Compound	Symmetry	Theory	Density of states at the Fermi level with spin-orbit coupling [per eV per atom]
La₃VSe₂	Fddd	ML-r2SCAN+rVV10	0.496
Na₇Y₃TiIr₄Pb₂	P4̄2m	ML-r2SCAN	0.489
Ni5LiP	P4/mmm	ML-r2SCAN	0.71
HfTaIn₁₆Mo₃Ru₃	F222	ML-r2SCAN	0.433